Compound, Method, Schottky barrier height for electrons [eV]
Cr(110) on CaMoO4(112) (scheelite structure), ML-r2SCAN+rVV10 with HSE06 band edges, 0.56
CuAu(101) on a LaOBr(001) substrate, ML-r2SCAN+rVV10 with HSE06 band edges, 1.77
Ba(110) on a Li-terminated LiAlO₂(101) substrate, ML-r2SCAN+rVV10 with HSE06 band edges, 0.82
Pt₃Sn(111) on a Ta₂O₅(100) substrate, ML-r2SCAN+rVV10 with HSE06 band edges, 0.97